Approximate values from a learned model for real and hypothetical materials (not first-principles results).

ML-r2SCAN+rVV10 gives cubic Li₂O(111) grown on orthorhombic AlInN₂(100) [wurtzite (11-20)] (remark: this method failed a lab check) a work of separation of 1.51 J/m². ML-r2SCAN+rVV10 predicts that P42/mnm Ti2N(111) on I4/mmm KAgO(110) (remark: this method failed a lab check) has a work of separation of 3.13 J/m². ML-r2SCAN+rVV10 gives cubic PbS(100) grown on HfO₂(100) [Pca2₁] (remark: this method failed a lab check) a work of separation of 0.73 J/m². ML-r2SCAN+rVV10 predicts that orthorhombic NiGe(001) grown on hexagonal WS₂(0001) (remark: this method failed a lab check) has a work of separation of 0.48 J/m². ML-r2SCAN+rVV10 predicts that trigonal TiSe₂(0001) grown on orthorhombic FeAs₂(010) (remark: this method failed a lab check) has a work of separation of 0.34 J/m². ML-r2SCAN+rVV10 gives cubic Al(110) grown on cubic TiC(100) (remark: this method failed a lab check) a work of separation of 2.12 J/m². ML-r2SCAN+rVV10 gives tetragonal In(101) grown on tetragonal Ga₂AsP(100) [zincblende (110)] (remark: this method failed a lab check) a work of separation of 0.90 J/m². ML-r2SCAN+rVV10 gives Cmc21 Ge2ON2(010) on P21/c NdCuS2(001) (remark: this method failed a lab check) a work of separation of 1.44 J/m². ML-r2SCAN+rVV10 predicts that cubic Ca₂Nb₂O₇(110) grown on cubic PbSe(100) (remark: this method failed a lab check) has a work of separation of 0.43 J/m². ML-r2SCAN+rVV10 predicts that cubic BaO(100) grown on tetragonal CsN₃(101), coincidence cell 2 (remark: this method failed a lab check) has a work of separation of 0.31 J/m². ML-r2SCAN+rVV10 gives tetragonal MoSi₂(101) grown on tetragonal HgI₂(001) (remark: this method failed a lab check) a work of separation of 0.49 J/m². ML-r2SCAN+rVV10 gives tetragonal NbIr(110) grown on tetragonal SnF₄(001) (remark: this method failed a lab check) a work of separation of 1.86 J/m². ML-r2SCAN+rVV10 predicts that InSe(0001) [P6₃/mmc] grown on cubic C(100) (remark: this method failed a lab check) has a work of separation of 0.39 J/m². ML-r2SCAN+rVV10 predicts that cubic Al(100) grown on tetragonal RbAgO(100) (remark: this method failed a lab check) has a work of separation of 1.05 J/m². ML-r2SCAN+rVV10 predicts that cubic LaN(100) grown on cubic ZrO₂(110) (remark: this method failed a lab check) has a work of separation of 1.68 J/m². ML-r2SCAN+rVV10 gives Cmce LaOS(201) on I-42d AgInSe2(101) (remark: this method failed a lab check) a work of separation of 0.75 J/m².